# ML estimates for known or invented materials

[an ML model of a learned potential] melt-quenched amorphous Ge20As36Sb8Te28Se8: ρ_mass = 5.1 g/cm³
[ML-r²SCAN] In4Zn2Sc3 in Pm-3m, cubic: compression modulus = 74 GPa
[ML-r2SCAN+rVV10] CdSr2As2 in Cmc21, orthorhombic (remark: without LO-TO splitting): maximum zone-center phonon frequency (no LO-TO splitting) = 194 cm⁻¹
[ML-r2SCAN+rVV10 with HSE06 band edges] Fd-3m LaPt2(111) on R-3m Al4C3(0001) (remark: this method failed a lab check): n-SBH = 0.7 eV
[ML-r2SCAN+rVV10] amorphous Nb26B3S51Te20 (remark: a learned potential made the glass): mass density ρ_m = 4.2 g/cm³
[ML-r²SCAN] IrInO in R-3, rhombohedral, (0001) face: γ_surf = 0.6 J/m^2
[ML-r2SCAN with HSE06's shift] melt-quenched amorphous 73.6Ta2O5·15.1Al2O3·11.3SiO2 (remark: a learned potential made the glass; this method failed a lab check): estimated optical band gap (Tauc) = 4.8 eV
[ML-r²SCAN] Pd4IrCoAl6 in P-3m1, trigonal, (01-12) face: work function = 4.8 eV
[ML-r²SCAN] Ni(Ge) alloy at 500 K: ΔG_seg (bulk → GB) = -0.4 eV
[ML-HSE06 + SOC] In0.5625Al0.4375As0.4375P0.5625/Hg0.5625Cd0.4375S on InP(001) (remark: this method failed a lab check): ΔE_v (In0.5625Al0.4375As0.4375P0.5625 relative to Hg0.5625Cd0.4375S) = 0.5 eV
[ML-r2SCAN+rVV10] melt-quenched amorphous Ti17As22Se61 (remark: a learned potential made the glass): ΔE_f = -0.5 eV atom⁻¹
[ML-r²SCAN] Nb, dilute P dopant: solution energy relative to the elemental solute = -1.4 eV
[ML-r²SCAN] TaTiCaO6 in P42nm, tetragonal: formation enthalpy = -3.0 eV atom⁻¹
[ML-r2SCAN+rVV10] Ag4Mg5Ge in P-1, triclinic: modulus of rigidity (G) = 25 GPa
[ML-r²SCAN] Co in P63/mmc, dilute Cr solute: solution energy relative to the elemental solute = 0.3 eV
[ML-DD-r2SCANH with spin-orbit coupling] PtMgRb3Br9 in P6322, hexagonal: estimated band-gap energy = 4.0 eV
[ML-r²SCAN] AgOIn10S16 in P-4m2, (111) surface: γ_surf = 0.4 J/m^2
[ML-r2SCAN+rVV10] cubic Si (111) covered by cubic TiN (100) (remark: this method failed a lab check): interface separation energy = 1.7 J/m^2
[ML-r2SCAN+rVV10 with HSE06 band edges] ZnCd2Se3 in Imm2, orthorhombic, substitutional gallium impurity at the zinc site (remark: further charges may be stable): (+/0) defect level above the top of the valence band = 1.7 eV
[ML-HSE06 + SOC] GaAsP (25% P)/Al0.75Ga0.25As0.75P0.25 heterostructure, strained to GaAs (001) (remark: this method failed a lab check): ΔE_v (GaAs0.75P0.25 relative to Al0.75Ga0.25As0.75P0.25) = 0.4 eV
[ML-r²SCAN] TaTi2CsSe6 in P63/mcm, hexagonal, (0001) face: work function = 1.7 eV
[ML-RPBE] NiInGe in Imm2, orthorhombic, (031) face: hydrogen adsorption energy calculated with the RPBE functional = 0.0 eV
[ML-r2SCAN+rVV10] hexagonal Mg (0001) covered by trigonal ZrTe2 (0001) (remark: this method failed a lab check): interface separation energy = 0.6 J/m^2
[an ML model of a learned potential] amorphous Si56Sc33Mg11 oxide: ρ_mass = 2.8 g/cm³